Machine-learning estimates, not calculations

Crystal	Space group	System	Functional	Remark	Result
Ge-I	-	pair made of the vanadium interstitial and substitutional S	ML-DFT-HSE06	-	complex binding energy for S(Ge)× + vanadiumᵢ• ⇌ (S(Ge)–vanadiumᵢ)• (positive means attraction) 1.37 eV
beta-Si₃N₄	P6₃/m	Vac(Si)-Hf(Si) complex	surrogate DFT-HSE06	-	complex binding energy for Hf(Si)× + Vac(Si)× ⇌ (Hf(Si)–Vac(Si))× (positive means attraction) 1.34 eV
HfO₂	Pca2₁	Oᵢ-Y(Hf) complex	ML-estimated DFT-HSE06	-	complex binding energy for Y(Hf)× + Oᵢ•• ⇌ (Y(Hf)–Oᵢ)•• (positive means attraction) 0.67 eV
wurtzite AlN	-	Mo(Al)-Ga(N) complex	estimated DFT-HSE06	-	complex binding energy for Ga(N)× + Mo(Al)× ⇌ (Ga(N)–Mo(Al))× (positive means attraction) 2.26 eV
4H-SiC	-	Oᵢ-Pd(C) complex	ML-DFT-HSE06	shallow levels aren't counted	(2-/-) thermodynamic transition level above the valence band edge 2.78 eV
diamond cubic Si	Fd3̄m	Liᵢ-Feᵢ complex	ML-DFT-HSE06	-	complex binding energy for EF at the VBM (positive means attraction) -0.25 eV
2H-WSe₂	P6₃/mmc	Naᵢ-Naᵢ complex	ML-DFT-HSE06	-	complex binding energy for Naᵢ• + Naᵢ• ⇌ (Naᵢ–Naᵢ)•• (positive means attraction) -0.39 eV
orthorhombic NiSi	Pnma	Si-vacancy-assisted migration of Si-site Y	ML-DFT-r2SCAN	-	migration barrier 2.07 eV
diamond (C)	-	Niᵢ-Ge(C) complex	surrogate DFT-HSE06	-	complex binding energy for Ge(C)× + Niᵢ′ ⇌ (Ge(C)–Niᵢ)′ (positive means attraction) 0.63 eV
B1 MgO	-	Coᵢ-Ti(Mg) complex	ML-predicted DFT-HSE06	-	complex binding energy for neutral pair from neutral constituents (positive means attraction) 0.61 eV
monoclinic ZrO2	P21/c	Sr on Zr's site next to interstitial Be	ML-predicted DFT-HSE06	-	complex binding energy for neutral pair from neutral constituents (positive means attraction) 7.14 eV
zinc-blende ZnSe	F-43m	N on Se's site next to interstitial Fe	ML-estimated DFT-HSE06	-	complex binding energy for N(Se)′ + Feᵢ• ⇌ (N(Se)–Feᵢ)× (positive means attraction) 0.83 eV
CuAu-I ordered InGaAs2	P-4m2	Mg on In's site next to a vacancy of As, an ordered alloy	ML-predicted DFT-HSE06	-	complex binding energy for Mg(In)′ + Vac(As)• ⇌ (Mg(In)–Vac(As))× (positive means attraction) 0.52 eV
monoclinic Ga₂O₃	-	Oᵢ-Cᵢ complex	ML-predicted DFT-HSE06	-	complex binding energy for neutral pair from neutral constituents (positive means attraction) 2.39 eV
GaAs	F-43m	Cu migration by the interstitial mechanism, zinc-blende, charge 0	ML-predicted DFT-HSE06	-	migration barrier 0.33 eV
rutile SnO2	P42/mnm	Ga on Sn's site next to W on Sn's site	ML-estimated DFT-HSE06	shallow levels aren't counted	(0/+) thermodynamic transition level above the valence band edge 2.7 eV
zincblende GaP	-	pair made of the vanadium interstitial and the Cl interstitial	estimated DFT-HSE06	-	complex binding energy for Clᵢ× + vanadiumᵢ• ⇌ (Clᵢ–vanadiumᵢ)• (positive means attraction) 1.03 eV
zinc-blende ZnS	F-43m	Mg on Zn's site next to Sc on Zn's site	estimated DFT-HSE06	shallow levels aren't counted	(-/0) thermodynamic transition level above the valence band edge 3.2 eV
quartz (SiO₂)	P3₂21	Zr(Si)-P(O) complex	ML-estimated DFT-HSE06	-	complex binding energy for P(O)•• + Zr(Si)× ⇌ (P(O)–Zr(Si))•• (positive means attraction) 1.81 eV
BN	F4̄3m	Cd(B)-Ca(B) complex	ML-DFT-HSE06	-	complex binding energy for neutral pair from neutral constituents (positive means attraction) 1 eV
rhombohedral LiTaO₃	R3c	Teᵢ migration, neutral charge state	surrogate DFT-r2SCAN	-	migration barrier 0.97 eV
cubic Sc2O3	Ia-3	Hf on Sc's site next to Si on Sc's site	ML-DFT-HSE06	shallow levels aren't counted	(2-/0) thermodynamic transition level above the valence band edge 5.35 eV
rutile TiO₂	P4₂/mnm	Hᵢ-As(Ti) complex	estimated DFT-HSE06	shallow levels aren't counted	(0/2+) thermodynamic transition level above the valence band edge 2.69 eV
A-type La₂O₃	-	Sr(La)-C(La) complex	surrogate DFT-HSE06	-	complex binding energy for neutral pair from neutral constituents (positive means attraction) 4.68 eV